# ML estimates (not simulated directly)

Compound & Space group & Functional & Result \\
\hline
BaCa$_{4}$S$_{5}$ & I4/mmm, #139 & ML-r²SCAN & electronic contribution to the dielectric constant from r2SCAN 4.56 \\
YScAlAsO$_{8}$ & Cc, #9 & ML-r²SCAN & electronic contribution to the dielectric constant from r2SCAN 3.83 \\
Cs2F6InRb & Fm-3m & ML-r²SCAN & ε$_{∞}$ 2.16 \\
AlSnF$_{5}$ & C2/c, #15 & ML-HSE & ε$_{∞}$ 2.47 \\